Surrogate-model predictions

With estimated HSE06, we obtain for nitrogen at an oxygen site next to a tin atom occupying a hafnium site in monoclinic HfO2 (remark: shallow levels aren't counted) a +4/+3 level, VBM-referenced of 1.08 eV.
With estimated HSE06, we obtain for the nearest-neighbour pair of substitutional Sc on the Ga site and the N_O substitutional defect in beta-Ga2O3 (remark: shallow levels aren't counted) a transition level above valence band (+1/0) of 1.71 eV.
Calculations on substitutional Sb on the Al site next to O at an interstitial site in alpha-Al2O3 (R-3c) with ML-HSE06 (remark: shallow levels aren't counted) yield a +3/+2 thermodynamic level (from VBM) of 0.37 eV.
Calculations on the N_C-Be_i pair in 3C-SiC with ML-HSE06 (remark: shallow levels aren't counted) yield a transition level above valence band (+3/+1) of 1.34 eV.